Formula, Functional, Remark, E_c − E_F at the interface [eV]
1L MoS₂ in contact with Ru(101̄1), ML-r²SCAN+rVV10 with HSE06 band edges, this method failed a lab check, 0.84
1L phosphorene in contact with Ta₂Se, ML-r²SCAN+rVV10 with HSE06 band edges, this method failed a lab check, 0.31
monolayer α-In2Se3 (tetrahedral In down) on Pt3Sn(111), ML-r²SCAN+rVV10 with HSE06 band edges, this method failed a lab check, 0.74
monolayer WSSe (Se side down) on Rh(100), ML-r²SCAN+rVV10 with HSE06 band edges, this method failed a lab check, 1.11
monolayer WSi2N4 on Ga(010), ML-r²SCAN+rVV10 with HSE06 band edges, this method failed a lab check, 1.43
1L ZrSe₃ in contact with NiTe₂, ML-r²SCAN+rVV10 with HSE06 band edges, this method failed a lab check, 0.41
monolayer MoSi2N4 on IrTe2, ML-r²SCAN+rVV10 with HSE06 band edges, this method failed a lab check, 1.37
1L GaSe in contact with Ta(110), ML-r²SCAN+rVV10 with HSE06 band edges, this method failed a lab check, 1.61
1L MoS₂ in contact with NiSi₂(110), ML-r²SCAN+rVV10 with HSE06 band edges, this method failed a lab check, 0.73
1L WSSe (Se side down) in contact with Pd(110), ML-r²SCAN+rVV10 with HSE06 band edges, this method failed a lab check, 1.23
1L GaTe in contact with NiSi₂(111), ML-r²SCAN+rVV10 with HSE06 band edges, this method failed a lab check, 0.91
1L SnO in contact with Sb(011̄2), ML-r²SCAN+rVV10 with HSE06 band edges, this method failed a lab check, 1.90
monolayer PdSe2 on CuZn(110), ML-r²SCAN+rVV10 with HSE06 band edges, this method failed a lab check, 0.94
monolayer WSi2N4 on Cr(110), ML-r²SCAN+rVV10 with HSE06 band edges, this method failed a lab check, 0.43
1L GaSe in contact with PtTe₂, ML-r²SCAN+rVV10 with HSE06 band edges, this method failed a lab check, 0.98
monolayer BiOBr on TaS2, ML-r²SCAN+rVV10 with HSE06 band edges, this method failed a lab check, 1.23
monolayer WSe2 on Cr(100), ML-r²SCAN+rVV10 with HSE06 band edges, this method failed a lab check, 0.66
1L SnS in contact with Pd(100), ML-r²SCAN+rVV10 with HSE06 band edges, this method failed a lab check, 0.84
1L SnS in contact with TiS₂, ML-r²SCAN+rVV10 with HSE06 band edges, this method failed a lab check, 1.89
1L GaS in contact with Sn(100), ML-r²SCAN+rVV10 with HSE06 band edges, this method failed a lab check, 0.67
monolayer MoSi2N4 on V(110), ML-r²SCAN+rVV10 with HSE06 band edges, this method failed a lab check, 0.06
1L α-In₂Se₃ (octahedral In down) in contact with Ti₃C₂Cl₂, ML-r²SCAN+rVV10 with HSE06 band edges, this method failed a lab check, -0.19
1L GaSe in contact with As(0001), ML-r²SCAN+rVV10 with HSE06 band edges, this method failed a lab check, 0.97
monolayer SnO on Pt(111), ML-r²SCAN+rVV10 with HSE06 band edges, this method failed a lab check, 1.79
1L SnS in contact with IrO₂(110), ML-r²SCAN+rVV10 with HSE06 band edges, this method failed a lab check, 1.14
1L PtS₂ in contact with Ga(010), ML-r²SCAN+rVV10 with HSE06 band edges, this method failed a lab check, 0.99
monolayer MoSSe (S side down) on Sb(01-12), ML-r²SCAN+rVV10 with HSE06 band edges, this method failed a lab check, 0.24
1L InSe in contact with Ni(110), ML-r²SCAN+rVV10 with HSE06 band edges, this method failed a lab check, 0.50
1L MoTe₂ in contact with TaSe₂, ML-r²SCAN+rVV10 with HSE06 band edges, this method failed a lab check, 1.37
monolayer PdS2 on IrO2(110), ML-r²SCAN+rVV10 with HSE06 band edges, this method failed a lab check, 1.14
monolayer PbI2 on Pt(110), ML-r²SCAN+rVV10 with HSE06 band edges, this method failed a lab check, 0.70
1L PdSe₂ in contact with Ca₂N, ML-r²SCAN+rVV10 with HSE06 band edges, this method failed a lab check, 0.94